Approximate values from a learned model for possibly hypothetical materials:

* monoclinic SrB2O4 (space group Cc): ML-r2SCAN meta-GGA VB1–VB2 splitting 0.042 eV
* tetragonal Mg3SbN (space group P4/mbm): ML-r2SCAN meta-GGA VB1–VB2 splitting 0.004 eV